Machine-learning estimates for materials that may not exist:

Crystal, Symmetry, Theory, Result
cubic ZnSn₂Ir₂Rh₂Au, Fm-3m, ML-r²SCAN, ε_2 at 1.5 eV excluding the intraband (Drude) term 19.5
orthorhombic YZnAl, Pnma, ML-r²SCAN, F_vib including zero-point energy at 200 K 9.3 meV atom⁻¹
monoclinic NiTi₂WO₈, C2/m, ML-r2SCAN shifted to the HSE06 gap, birefringence at a wavelength of 589 nm 0.234
orthorhombic Y₂Mg₁₀Ti₁₂Ni₇Mo₉, Pmmm, ML-r²SCAN, small-sphere absorption in water over the 700–1350 nm range 4.24 μm²/μm³
cubic Cs₃FeF₆, Fm-3m, ML-r²SCAN, "E_g (r2SCAN, no SOC) 3.26 eV"
cubic Ba₂AuBi, Fm-3m, ML-r2SCAN and r2SCAN+rVV10, highest polar LO phonon frequency 120 1/cm
Al10CoPd3Pt8, I4/mmm, ML-r²SCAN, ρλ product along the least favorable axis 19.2 ×10⁻¹⁶ Ω m²
La12MgIn3Fe6Rh2, P4mm, ML-r²SCAN, ε_2 at 0.5 eV excluding the intraband (Drude) term 71
MgCdSe2, I-42d, ML-r2SCAN+rVV10 and r2SCAN, square of the largest thickness-shear coupling factor k 3.1 %
orthorhombic Ba₄Al₃₆FeW₇, Pmm2, ML-r²SCAN, transverse sound velocity 3.43 km s⁻¹
Zn(CN)2, P3121, ML-r²SCAN, density 2.42 g/cc
Ca2La2YSn4, I-4, ML-r²SCAN, lowest Drude plasma frequency 1.27 eV